Task: estimate the ML-r²SCAN result for the CaPt4P6(001) surface (C2/c, No. 15).
Answer: isotropic surface stress f (tensile positive) 0.4 N/m

Q: What does ML-r²SCAN give for Ni3IrPd4 (P4mm, No. 99)?
A: The cohesive energy of the solid is 4.6 eV per atom.

Task: estimate the ML-r²SCAN result for LaAg4Pt2 (I4/mmm, No. 139).
Answer: imaginary part of the interband dielectric function at 2 eV 13

Task: estimate the ML-r2SCAN, against HSE06's band edges result for Rb on Al's site in InAl3P4 (P-43m).
Answer: min(E_T − E_V, E_C − E_T) for the deepest defect level 1.1 eV